Wherever a method is named below, the value is a machine-learned estimate of what it would give, not a calculation or measurement. Some random noise has been added.

The ML-predicted HSE06 prediction for the binding energy (energy released when two neutral defects form a neutral pair) of AlAs containing interstitial Ru and Ca occupying one Al site as nearest neighbours is about 2.2 eV.
With ML-predicted r2SCAN, the dopant segregation energy for one Bi atom in place of a host Ge atom at the boundary between Ge(111) and a film of ZrGe2 (remark: an idealized interface) is about -1.5 eV.
Checked the ML-predicted r2SCAN bulk-to-interface segregation energy for the B_i defect at the plane of contact between Pd and Si(001) (remark: an idealized interface) and got -2.7 eV.
Entry for Au(111)/KCl(001) (rock salt structure) with 7.7e14 S atoms per square centimetre between film and substrate (remark: this method failed a lab check: a work of adhesion's change between two substrates): ML-predicted r2SCAN+rVV10 work of separation (relaxed, with the impurity staying on whichever surface gives the lower energy) = about 0.2 J/m².
In the case of an extra Ti atom between lattice sites added to a single Mg3V defect in silicon, the trap binding energy (last interstitial only, all species neutral, positive if trapped) from ML-predicted HSE06 is 2.28 eV.
Estimated trapping energy (energy released when the neutral cluster binds one more neutral interstitial) for interstitial Cu added to the Te2V complex in Si (ML-predicted HSE06): about 2.8 eV.
The value we adopt for the ML-predicted HSE06 complex binding energy (sum of the two neutral formation energies minus that of the neutral pair) of interstitial Fe directly beside an extra N atom between lattice sites in BeO is 5.7 eV.
The value we adopt for the ML-predicted r2SCAN dopant segregation energy (positive if the dopant prefers the semiconductor interior to every interface site) of amorphous Y2O3 on Si(001) with interstitial F at the interface (remark: an idealized interface; a learned potential made the glass) is -2.4 eV.
Modelling a single Ag interstitial in the first coordination shell of As on the In sublattice in bixbyite In2O3 with ML-predicted HSE06, one finds that the pair binding strength (energy by which the neutral pair lies below its separate neutral constituents) is about 0.7 eV.
Property: interstitial trapping energy (energy before capture minus energy after, neutral charge states throughout); system: a vacancy with one Si on neighbouring lattice sites in Ge (Fd-3m) with a single Ni interstitial attached; ML-predicted HSE06 value: about 3.7 eV.
What does ML-predicted r2SCAN give for the relaxed interfacial work of separation of the interface between Cu(111) and Ti-ended Ti5Si3(10-11) (Mn5Si3 structure) containing 5.7e14 atoms/cm² of N (remark: not checked against measurements)? about 1.5 J/m².
Modelling W-ended tungsten carbide-type WC(0001) covered first with 5.9 atoms/nm² of Si and then with Ag(111) (remark: this method has passed no lab check, and failed one on pairs that react) with ML-predicted r2SCAN+rVV10, one finds that the relaxed separation work is 1.8 J/m2.
Evaluating the pair dissociation energy (energy needed to split the neutral pair into isolated neutral defects) for the Mg-on-La substitution immediately neighbouring interstitial Ni in rhombohedral LaAlO3 with ML-predicted HSE06 gives 5.3 eV.
